# Machine-learning estimates for real and hypothetical materials

formula, space group, method, result
NaYTe4O10, P4_2/nbc, ML-r2SCAN and r2SCAN+rVV10, optical permittivity ε_opt 4.1
Y3LuHf3O12, P-1, ML-HSE06, optical permittivity ε_opt 3.9
Al2(CN2)3, R-3c, ML-r²SCAN, optical permittivity ε_opt 3.7
BiSbO2S, P2_1, ML-r²SCAN, optical dielectric constant calculated with r2SCAN 6.7
ordered Li4GeTe0.5Se3.5, Pm, ML-r²SCAN, optical dielectric constant calculated with r2SCAN 4.7
Bi12In19IrO48, R-3, ML-HSE06, optical permittivity ε_opt 4.9
Hg4SiO4, Pm, ML-r²SCAN, optical dielectric constant calculated with r2SCAN 5.7
Bi2ZnZrO6, Cc, ML-r2SCAN and r2SCAN+rVV10, optical permittivity ε_opt 5.4
full-Heusler Li2TlBi, -, ML-r²SCAN, optical dielectric constant calculated with r2SCAN 28
Pb7Hf3O20, Cmmm, ML-r²SCAN, optical permittivity ε_opt 5.7
NaPt2S3, P6_3mc, ML-HSE06, optical permittivity ε_opt 7.7
K2ZrGe2O6, C2/m, ML-r²SCAN, optical permittivity ε_opt 3.3